amorphous Al80Sb12Mg8 oxide by an ML model of a learned potential → density 3.3 g/cm³